A fitted model's guesses for known or invented materials (not calculations):

largely disordered AlPt on amorphous HfSiO4 was studied in ML-r²SCAN (remark: a learned potential made the glass; this method failed a lab check), where its effective work function equals 4.32 eV.
Within ML-r²SCAN, a crystalline ZrAlC₂ gate electrode on amorphous ZrO₂ (remark: a learned potential made the glass; this method failed a lab check) is found to have an effective work function of 3.66 eV.
a SbMg gate electrode on amorphous SiO₂ was studied in ML-r²SCAN (remark: a learned potential made the glass; this method failed a lab check), where its effective work function equals 3.61 eV.
Within ML-r²SCAN, a Tl gate electrode on amorphous HfO₂ (remark: a learned potential made the glass; this method failed a lab check) is found to have an effective work function of 3.83 eV.
a Sr₃Hf gate electrode on amorphous Al₂O₃ was studied in ML-r²SCAN (remark: a learned potential made the glass; this method failed a lab check), where its effective work function equals 3.28 eV.
a Cd₃Pt gate electrode on amorphous HfSiO₄, with 4.5 interfacial O atoms per nm² was studied in ML-r²SCAN (remark: a learned potential made the glass; this method failed a lab check), where its effective work function equals 5.18 eV.
Within ML-r²SCAN, a WGa gate electrode on amorphous HfO₂ (remark: a learned potential made the glass; this method failed a lab check) is found to have an effective work function of 3.97 eV.
a crystalline IrTa gate electrode on amorphous Al₂O₃ was studied in ML-r²SCAN (remark: a learned potential made the glass; this method failed a lab check), where its effective work function equals 4.39 eV.
Within ML-r²SCAN, BiRh on amorphous SiO2 (remark: a learned potential made the glass; this method failed a lab check) is found to have an effective work function of 4.01 eV.
a Be₃Sb gate electrode on amorphous ZrO₂ was studied in ML-r²SCAN (remark: a learned potential made the glass; this method failed a lab check), where its effective work function equals 3.62 eV.
Within ML-r²SCAN, a CdPt gate electrode on amorphous ZrO₂ (remark: a learned potential made the glass; this method failed a lab check) is found to have an effective work function of 4.28 eV.
a Hf₃Ba gate electrode on amorphous HfSiO₄ was studied in ML-r²SCAN (remark: a learned potential made the glass; this method failed a lab check), where its effective work function equals 3.60 eV.
a crystalline AgIr gate electrode on amorphous Al₂O₃, with 2 interfacial O atoms per nm² was studied in ML-r²SCAN (remark: a learned potential made the glass; this method failed a lab check), where its effective work function equals 5.34 eV.
crystalline Zr3Ru on amorphous HfO2 with 7 O/nm² between them was studied in ML-r²SCAN (remark: a learned potential made the glass; this method failed a lab check), where its effective work function equals 3.52 eV.
a crystalline Ta₃V gate electrode on amorphous ZrO₂ was studied in ML-r²SCAN (remark: a learned potential made the glass; this method failed a lab check), where its effective work function equals 3.68 eV.
a Rh gate electrode on amorphous ZrO₂ was studied in ML-r²SCAN (remark: a learned potential made the glass; this method failed a lab check), where its effective work function equals 4.76 eV.
an Os gate electrode on amorphous ZrO₂ was studied in ML-r²SCAN (remark: a learned potential made the glass; this method failed a lab check), where its effective work function equals 4.48 eV.
Within ML-r²SCAN, a Ca₃Cu gate electrode on amorphous Al₂O₃, with 2 interfacial O atoms per nm² (remark: a learned potential made the glass; this method failed a lab check) is found to have an effective work function of 3.24 eV.
Within ML-r²SCAN, a crystalline TiC gate electrode on amorphous ZrO₂ (remark: a learned potential made the glass; this method failed a lab check) is found to have an effective work function of 4.74 eV.
Within ML-r²SCAN, a crystalline TaNbC₂ gate electrode on amorphous ZrO₂, with 4.5 interfacial O atoms per nm² (remark: a learned potential made the glass; this method failed a lab check) is found to have an effective work function of 3.78 eV.
a CrIr gate electrode on amorphous Al₂O₃, with 2 interfacial O atoms per nm² was studied in ML-r²SCAN (remark: a learned potential made the glass; this method failed a lab check), where its effective work function equals 4.78 eV.
a crystalline Cd₃Rh gate electrode on amorphous HfO₂, with 7 interfacial O atoms per nm² was studied in ML-r²SCAN (remark: a learned potential made the glass; this method failed a lab check), where its effective work function equals 5.43 eV.
Within ML-r²SCAN, a Ti₃Mo gate electrode on amorphous HfSiO₄ (remark: a learned potential made the glass; this method failed a lab check) is found to have an effective work function of 3.97 eV.
a GaBi gate electrode on amorphous HfO₂ was studied in ML-r²SCAN (remark: a learned potential made the glass; this method failed a lab check), where its effective work function equals 4.11 eV.
Within ML-r²SCAN, crystalline MoAlC2 on amorphous HfSiO4 (remark: a learned potential made the glass; this method failed a lab check) is found to have an effective work function of 4.07 eV.
Mg3Al on amorphous Al2O3 was studied in ML-r²SCAN (remark: a learned potential made the glass; this method failed a lab check), where its effective work function equals 3.39 eV.
a CdGa gate electrode on amorphous HfO₂ was studied in ML-r²SCAN (remark: a learned potential made the glass; this method failed a lab check), where its effective work function equals 3.82 eV.
Within ML-r²SCAN, Mo3Si on amorphous ZrO2 (remark: a learned potential made the glass; this method failed a lab check) is found to have an effective work function of 4.07 eV.
Within ML-r²SCAN, crystalline Nb3W on amorphous Al2O3 (remark: a learned potential made the glass; this method failed a lab check) is found to have an effective work function of 4.03 eV.
Within ML-r²SCAN, an IrSi gate electrode on amorphous SiO₂ (remark: a learned potential made the glass; this method failed a lab check) is found to have an effective work function of 4.41 eV.
a Ta₃Y gate electrode on amorphous Al₂O₃, with 4.5 interfacial O atoms per nm² was studied in ML-r²SCAN (remark: a learned potential made the glass; this method failed a lab check), where its effective work function equals 3.42 eV.
Within ML-r²SCAN, a crystalline NbYN₂ gate electrode on amorphous Al₂O₃ (remark: a learned potential made the glass; this method failed a lab check) is found to have an effective work function of 3.27 eV.